Output of a DFT surrogate for known or invented materials:

With ML-r2SCAN+rVV10, we obtain for a (10-1)-oriented monoclinic KOH·4H2O surface (#14) (from the bulk band edges) an ionization potential of 5.9 eV.
With ML-r2SCAN+rVV10, we obtain for monoclinic AcSiS3 (#14) (evaluated at temperature T = 300 K) an isotopically pure lattice thermal conductivity of 1.5 W/(m K).
With ML-r2SCAN+rVV10 with HSE06 band edges, we obtain for a film of Cu3Au(111) on SrF2(110) an electron barrier of 4.2 eV.
With ML-r2SCAN+U+rVV10, we obtain for tetragonal VTaSr2O6 (#87) (remark: without LO-TO splitting) a highest zone-center phonon of 840 cm-1.
Calculations on monoclinic NbMn4Te8 (#12) with ML-DFT-r2SCAN yield a bulk modulus of 37 GPa.
With ML-DFT-r2SCAN, we obtain for Li3YScTaSeO10 (Fmm2) an electron effective mass of 0.8 m_e.
Calculations on monoclinic diboron trioxide (#9) with ML-DFT-r2SCAN yield an electron effective mass of 0.9 m_e.
With ML-DFT-r2SCAN, we obtain for the RhSi/4H-SiC(0001) metal-semiconductor junction an interface energy of 1.7 J/m².
Calculations on ML h-BN supported on AuIn2(111) with ML-r2SCAN+rVV10 yield a unrelaxed work of separation of 0.3 J/m².
Calculations on P21/c NdCuS2(110) on Fm-3m MgO(100) with ML-r2SCAN+rVV10 with HSE06 band edges (remark: 4f levels left out) yield a valence offset (film less substrate) of 2.1 eV.
With ML-r2SCAN with HSE06 band edges, we obtain for Bi_i in orthorhombic PtAgBiS3 (#19) (in the growth environment that most promotes this defect) (remark: further charges may be stable) a formation energy with Fermi level in mid gap of 2.3 eV.
With ML-r2SCAN+rVV10, we obtain for amorphous Hf57Te43 (remark: a learned potential made the glass) a density of 10.4 g/cm³.